# Predictions of a model fitted to DFT for known or invented materials

* Si1−xGex (x = 0.90625)/InAs1−xPx (x = 0.875) heterostructure, (001) orientation, at the in-plane lattice constant of InP: ML-HSE06+SOC (remark: this method failed a lab check) Ec(InAs0.125P0.875) - Ec(Si0.09375Ge0.90625) 0.10 eV
* GaAs1−xPx (x = 0.3125)/Al0.0625Ga0.9375As0.75Sb0.25 heterostructure, (001) orientation, at the in-plane lattice constant of InP: ML-HSE06+SOC (remark: this method failed a lab check) Ec(Al0.0625Ga0.9375As0.75Sb0.25) - Ec(GaAs0.6875P0.3125) -0.04 eV
* Zn0.875Mg0.125S0.9375Te0.0625/AlAs heterostructure, (001) orientation, at the in-plane lattice constant of GaAs: ML-HSE06+SOC (remark: this method failed a lab check) Ec(AlAs) - Ec(Zn0.875Mg0.125S0.9375Te0.0625) 0.12 eV
* In0.375Al0.5Ga0.125As0.1875P0.8125/Hg0.0625Zn0.9375Se on GaAs(001): ML-HSE06+SOC (remark: this method failed a lab check) Ec(Hg0.0625Zn0.9375Se) - Ec(In0.375Al0.5Ga0.125As0.1875P0.8125) -0.27 eV
* InxAl1−xP (x = 0.9375)/Al0.875Ga0.125As0.6875Sb0.3125 heterostructure, (110) orientation, at the in-plane lattice constant of InP: ML-HSE06+SOC (remark: this method failed a lab check) Ec(Al0.875Ga0.125As0.6875Sb0.3125) - Ec(In0.9375Al0.0625P) 0.56 eV
* HgxCd1−xSe (x = 0.4375)/AlxGa1−xP (x = 0.9375) heterostructure, (001) orientation, at the in-plane lattice constant of GaSb: ML-HSE06+SOC (remark: this method failed a lab check) Ec(Al0.9375Ga0.0625P) - Ec(Hg0.4375Cd0.5625Se) 0.75 eV
* In0.125Al0.1875Ga0.6875As0.5Sb0.5/In0.3125Al0.25Ga0.4375As heterostructure, (110) orientation, at the in-plane lattice constant of In0.1875Ga0.8125Sb: ML-HSE06+SOC (remark: this method failed a lab check) Ec(In0.3125Al0.25Ga0.4375As) - Ec(In0.125Al0.1875Ga0.6875As0.5Sb0.5) -0.31 eV
* Ge/InxAl1−xAs (x = 0.5625) heterostructure, (001) orientation, at the in-plane lattice constant of InP: ML-HSE06+SOC (remark: this method failed a lab check) Ec(In0.5625Al0.4375As) - Ec(Ge) 0.27 eV
* In0.1875Al0.6875Ga0.125P/GaAs heterostructure, (110) orientation, at the in-plane lattice constant of AlAs: ML-HSE06+SOC (remark: this method failed a lab check) Ec(GaAs) - Ec(In0.1875Al0.6875Ga0.125P) -0.05 eV
* In0.5625Ga0.4375As0.8125Sb0.1875/Al0.4375Ga0.5625As0.5Sb0.5 heterostructure, (001) orientation, at the in-plane lattice constant of InAs: ML-HSE06+SOC (remark: this method failed a lab check) Ec(Al0.4375Ga0.5625As0.5Sb0.5) - Ec(In0.5625Ga0.4375As0.8125Sb0.1875) 0.78 eV
* ZnS1−xTex (x = 0.9375)/CdSe heterostructure, (001) orientation, at the in-plane lattice constant of GaAs: ML-HSE06+SOC (remark: this method failed a lab check) Ec(CdSe) - Ec(ZnS0.0625Te0.9375) -1.29 eV
* GaP1−xSbx (x = 0.625)/In0.1875Ga0.8125As0.9375Sb0.0625 heterostructure, (001) orientation, at the in-plane lattice constant of GaP: ML-HSE06+SOC (remark: this method failed a lab check) Ec(In0.1875Ga0.8125As0.9375Sb0.0625) - Ec(GaP0.375Sb0.625) -0.01 eV
* InAs1−xPx (x = 0.1875)/InAs0.1875P0.5Sb0.3125 heterostructure, (001) orientation, at the in-plane lattice constant of InP: ML-HSE06+SOC (remark: this method failed a lab check) Ec(InAs0.1875P0.5Sb0.3125) - Ec(InAs0.8125P0.1875) 0.26 eV
* InxGa1−xAs (x = 0.625)/In0.5625Al0.0625Ga0.375As heterostructure, (001) orientation, at the in-plane lattice constant of InP: ML-HSE06+SOC (remark: this method failed a lab check) Ec(In0.5625Al0.0625Ga0.375As) - Ec(In0.625Ga0.375As) 0.10 eV
* In0.125Ga0.875As0.125Sb0.875/In0.6875Ga0.3125As0.75Sb0.25 heterostructure, (001) orientation, at the in-plane lattice constant of GaSb: ML-HSE06+SOC (remark: this method failed a lab check) Ec(In0.6875Ga0.3125As0.75Sb0.25) - Ec(In0.125Ga0.875As0.125Sb0.875) -0.56 eV
* AlxGa1−xSb (x = 0.5625)/In0.625Al0.375As0.75Sb0.25 heterostructure, (001) orientation, at the in-plane lattice constant of InAs0.625P0.375: ML-HSE06+SOC (remark: this method failed a lab check) Ec(In0.625Al0.375As0.75Sb0.25) - Ec(Al0.5625Ga0.4375Sb) -0.73 eV
* In0.25Ga0.75As0.1875Sb0.8125/ZnxCd1−xSe (x = 0.3125) heterostructure, (001) orientation, at the in-plane lattice constant of GaSb: ML-HSE06+SOC (remark: this method failed a lab check) Ec(Zn0.3125Cd0.6875Se) - Ec(In0.25Ga0.75As0.1875Sb0.8125) -0.20 eV
* AlAs1−xPx (x = 0.125)/In0.1875Al0.5Ga0.3125P heterostructure, (001) orientation, at the in-plane lattice constant of GaAs: ML-HSE06+SOC (remark: this method failed a lab check) Ec(In0.1875Al0.5Ga0.3125P) - Ec(AlAs0.875P0.125) -0.07 eV
* InP/In0.0625Al0.1875Ga0.75As0.625P0.375 heterostructure, (110) orientation, at the in-plane lattice constant of In0.25Al0.75As: ML-HSE06+SOC (remark: this method failed a lab check) Ec(In0.0625Al0.1875Ga0.75As0.625P0.375) - Ec(InP) 0.12 eV
* In0.5Ga0.5P0.4375Sb0.5625/HgxMg1−xSe (x = 0.3125) heterostructure, (001) orientation, at the in-plane lattice constant of GaSb: ML-HSE06+SOC (remark: this method failed a lab check) Ec(Hg0.3125Mg0.6875Se) - Ec(In0.5Ga0.5P0.4375Sb0.5625) -0.06 eV
* Zn0.25Cd0.75Se/In0.375Al0.4375Ga0.1875Sb on In0.5Al0.5As(001): ML-HSE06+SOC (remark: this method failed a lab check) Ec(In0.375Al0.4375Ga0.1875Sb) - Ec(Zn0.25Cd0.75Se) 0.84 eV
* AlxGa1−xN (x = 0.0625)/InxGa1−xN (x = 0.3125) heterostructure, (0001) orientation, at the in-plane lattice constant of In0.125Ga0.875N: ML-HSE06+SOC (remark: this method failed a lab check) Ec(In0.3125Ga0.6875N) - Ec(Al0.0625Ga0.9375N) -0.83 eV
* In0.3125Ga0.6875As0.8125Sb0.1875/Al0.5625Ga0.4375As0.875P0.125 heterostructure, (001) orientation, at the in-plane lattice constant of In0.4375Al0.5625As: ML-HSE06+SOC (remark: this method failed a lab check) Ec(Al0.5625Ga0.4375As0.875P0.125) - Ec(In0.3125Ga0.6875As0.8125Sb0.1875) 0.57 eV
* Ge1−xSnx (x = 0.0625)/Zn0.5625Cd0.4375S0.6875Se0.3125 heterostructure, (001) orientation, at the in-plane lattice constant of GaAs: ML-HSE06+SOC (remark: this method failed a lab check) Ec(Zn0.5625Cd0.4375S0.6875Se0.3125) - Ec(Ge0.9375Sn0.0625) -0.13 eV
* In0.4375Ga0.5625As/GaAs0.9375P0.0625 on InP(110): ML-HSE06+SOC (remark: this method failed a lab check) Ec(GaAs0.9375P0.0625) - Ec(In0.4375Ga0.5625As) 0.04 eV
* Hg0.0625Zn0.625Cd0.3125S/ZnSe on In0.25Al0.75As(001): ML-HSE06+SOC (remark: this method failed a lab check) Ec(ZnSe) - Ec(Hg0.0625Zn0.625Cd0.3125S) 0.33 eV
* InxAl1−xP (x = 0.1875)/In0.0625Al0.75Ga0.1875As heterostructure, (110) orientation, at the in-plane lattice constant of GaP: ML-HSE06+SOC (remark: this method failed a lab check) Ec(In0.0625Al0.75Ga0.1875As) - Ec(In0.1875Al0.8125P) 0.04 eV
* InxAl1−xSb (x = 0.9375)/In0.6875Al0.125Ga0.1875Sb heterostructure, (001) orientation, at the in-plane lattice constant of InSb: ML-HSE06+SOC (remark: this method failed a lab check) Ec(In0.6875Al0.125Ga0.1875Sb) - Ec(In0.9375Al0.0625Sb) 0.00 eV
* Si0.53125Ge0.4375Sn0.03125/Si1−xGex (x = 0.03125) heterostructure, (001) orientation, at the in-plane lattice constant of Si0.25Ge0.75: ML-HSE06+SOC (remark: this method failed a lab check) Ec(Si0.96875Ge0.03125) - Ec(Si0.53125Ge0.4375Sn0.03125) -0.43 eV
* ZnS1−xTex (x = 0.6875)/GaAs1−xPx (x = 0.1875) heterostructure, (001) orientation, at the in-plane lattice constant of In0.25Ga0.75As: ML-HSE06+SOC (remark: this method failed a lab check) Ec(GaAs0.8125P0.1875) - Ec(ZnS0.3125Te0.6875) -0.44 eV
* AlAs1−xSbx (x = 0.75)/Al0.1875Ga0.8125As0.6875Sb0.3125 heterostructure, (001) orientation, at the in-plane lattice constant of InAs: ML-HSE06+SOC (remark: this method failed a lab check) Ec(Al0.1875Ga0.8125As0.6875Sb0.3125) - Ec(AlAs0.25Sb0.75) -0.69 eV
* InAs/In0.0625Al0.625Ga0.3125As heterostructure, (110) orientation, at the in-plane lattice constant of InP: ML-HSE06+SOC (remark: this method failed a lab check) Ec(In0.0625Al0.625Ga0.3125As) - Ec(InAs) 0.73 eV